Surrogate-model predictions

| Crystal | Space group | System | Functional | Remark | Transition level ε(0/−) measured from the VBM [eV] |
|---|---|---|---|---|---|
| monoclinic HfO2 | P21/c | vacancy of O next to interstitial Fe | estimated HSE06 hybrid DFT | shallow levels aren't counted | 5.05 |